Estimates, from a fitted model

Columns: ML-estimated band-gap energy [electronvolts]; ML-estimated θ_D [K]; ML-estimated mean atomic volume [Å^3]; ML-estimated ε_0
NaGa(GeSe3)2 2.44, 197, 26.1, 10.1
AgAs1.8Ga3P0.2Te2 0.92, 238, 25.6, 12.8
Pt1.9Cu0.1S2.8 0.80, 254, 17.84, 15.7
Rb3BiS3 2.31, 150, 33.6, 9.0
Co0.25Fe0.75SeO3 2.67, 334, 13.30, 10.4
Ni0.95C0.05O 3.75, 586, 9.15, 11.7
Nb2Co2Mo3O13 1.47, 484, 11.05, 19.5
TmAlO3 7.90, 602, 9.98, 15.5